# Output of a DFT surrogate (not calculations)

We ran ML-r2SCAN with hybrid band edges on the Zr2Ta2O9/GaN interface (remark: a learned potential made the glass; this method failed a lab check) and found that its band offset CBM(Zr2Ta2O9) − CBM(GaN) is 1.3 eV. We ran ML-r2SCAN+rVV10 on ordered Cs0.5Rb0.125K0.375Br in R-3m and found that its CBM effective mass is 0.4 m₀. When a GdSi contact to ZnO(0001) is calculated with ML-r2SCAN meta-GGA, the interface energy per unit area is -4.2 J/m2. When Ta(110) on TaN(11−20) (ε-TaN structure) is calculated with ML-r2SCAN+rVV10 (remark: this method failed a lab check), the interfacial cleavage energy is 4.0 J/m2. When amorphous Ti51Sc49 oxide is calculated with ML-r2SCAN+rVV10 (remark: a learned potential made the glass), the mass per unit volume is 3.9 g/cc. We ran ML-r2SCAN+rVV10 with HSE06 band edges on W(110) deposited on In2O3(0001) (corundum structure) and found that its Schottky barrier to the conduction band is -0.7 eV. When the (01-11) surface plane of Li3PSe4 in P-3m1 is calculated with ML-r2SCAN meta-GGA, the ionization potential (IP) is 5.3 eV. When Ga2PtSiS6 in C2/m (temperature: 300) is calculated with ML-r2SCAN+rVV10, the direction-averaged phonon thermal conductivity of the isotopically pure crystal at 300 K from the Boltzmann transport equation with r2SCAN is 13 W/(m·K). When Pd3Y4 in R-3m is calculated with ML-r2SCAN meta-GGA, the E_f is -0.8 eV/atom. We ran ML-r2SCAN meta-GGA on NaLi2P3O9 in C2/c (remark: without LO-TO splitting) and found that its highest-frequency Γ mode without LO–TO splitting is 1312 cm⁻¹. We ran ML-r2SCAN+rVV10 on amorphous Si52Mg38P10 oxide (remark: a learned potential made the glass) and found that its mass per unit volume is 2.6 g/cc. When an Al0.875Ga0.125Sb/In0.3125Ga0.6875Sb heterostructure, coherently strained to (110)-oriented GaSb is calculated with ML-HSE06 + SOC (remark: this method failed a lab check), the band offset CBM(In0.3125Ga0.6875Sb) − CBM(Al0.875Ga0.125Sb) is -0.5 eV.